All values below are estimates from a machine-learned model of what the named method would give, not calculations or measurements. Some random noise has been added.

Entry for a layer of platinum(111) on a substrate of zinc oxide (10-10) (wurtzite structure) with fluorine at a coverage of 0.47 ML sandwiched between them (remark: this method failed a lab check: a work of adhesion's change between two substrates): surrogate r2SCAN+rVV10 interfacial work of separation = about 1.2 J m⁻².
The interface segregation energy that surrogate r²SCAN assigns to the S_i defect at the buried interface of Ti2AlN-covered silicon(100) (remark: an idealized interface) is -2.03 eV.
[surrogate r²SCAN] The segregation energy for one titanium atom in an interstitial position at the boundary between silicon(100) and a film of palladium monogermanide (remark: an idealized interface) is -2.23 eV.
With exchange and correlation described by surrogate HSE, the pair binding energy (positive if bound) for neutral pair from neutral constituents for interstitial F next to interstitial Pd in zinc-blende SiGe (F-43m, an ordered alloy) is 0.38 eV.
Evaluating the separation energy per unit area (after relaxation, impurity kept on the side that minimizes the energy) for CuAu(101) deposited over fluorine at an areal density of 4.0 nm^-2 on yttrium oxyfluoride (0001) (rhombohedral oxyfluoride structure) (remark: this method failed a lab check: a work of adhesion's change between two substrates) with surrogate r2SCAN+rVV10 gives 0.7 J m⁻².
Result for elemental silicon (Si) containing nickel at an interstitial site attached to the vacancy-dopant cluster In2V, surrogate HSE level, trapping energy (energy released when the neutral cluster binds one more neutral interstitial): 1.9 eV.
The surrogate HSE binding energy for neutral pair from neutral constituents (isolated defects minus complex) for the Sn_Si–Cu_i complex in zinc blende SiGe (alloy in an ordered configuration) is 0.2 eV.
Evaluating the best-site segregation energy for an interstitial palladium atom in the interfacial region of nickel arsenide/germanium(100) (remark: an idealized interface) with surrogate r²SCAN gives -1.5 eV.
